Surrogate-model predictions.

crystal & space group & case & method & remark & result \\
\hline
Ga$_2$SbP & I$\bar{4}$2d & at T = 300 K & ML-r2SCAN+rVV10 & - & isotopically pure lattice thermal conductivity 29 W m⁻¹ K⁻¹ \\
PtLaS & P2$_1$3 & - & ML-r2SCAN & - & room-temperature resistivity 173 uOhm cm \\
amorphous (Al$_2$O$_3$)$_{0.52}$(Sc$_2$O$_3$)$_{0.48}$ & - & - & ML-r2SCAN & a learned potential made the glass & static k value 14 \\
Zn$_8$SiSn$_3$Ge$_4$As$_{16}$ & P2$_1$/m & antisite Ge on the Zn sublattice, growth conditions most conducive to defect formation & ML-r2SCAN with HSE06 band edges & further charges may be stable & E$_{form}$ (E$_F$ at midgap) 1.0 eV \\
NaAuGa$_3$ & I4mm & - & ML-HSE06 & - & estimated band gap 0.0 eV \\
P-6m2 NbN(10-10) on P63/mmc AgAlO2(10-10) & - & - & ML-r2SCAN+rVV10 & this method failed a lab check & work of separation per unit area 1.0 J/m² \\
La$_2$ScGa$_2$ & C2/m & - & ML-r2SCAN & - & shear elastic modulus 27 GPa \\
Mo(110) on BaO-ended BaTiO3(001) (cubic perovskite structure) & - & - & ML-r2SCAN+rVV10 with HSE06 band edges & - & electron injection barrier 0.6 eV \\
Cu$_6$AlO$_8$Cl & R$\bar{3}$m & - & ML-r2SCAN & - & estimated band gap 0.0 eV \\
amorphous (SiO$_2$)$_{0.718}$(La$_2$O$_3$)$_{0.16}$(Al$_2$O$_3$)$_{0.122}$ & - & - & ML-r2SCAN & a learned potential made the glass & energy of formation (E$_{form}$) -3.2 eV per atom \\
bilayer Ta2NiS6 & - & - & ML-r2SCAN+rVV10 & this method failed a lab check & separation energy per unit area 0.33 J/m² \\
Be$_2$(GaO$_3$)(OH)·H$_2$O & P1 & - & ML-r2SCAN and r2SCAN+rVV10 & - & ε(0) 5.9 \\